Output of a DFT surrogate for real and hypothetical materials.

Calculations on Ge(110)/Na3AgO2(110) with ML-r2SCAN+rVV10 (remark: this method failed a lab check) yield an interfacial work of separation of 1.38 J m-2.
Calculations on the ZrH2(101)/SnO2(100) interface with ML-r2SCAN+rVV10 with HSE06 band edges (remark: this method failed a lab check) yield an electron Schottky barrier of -0.51 eV.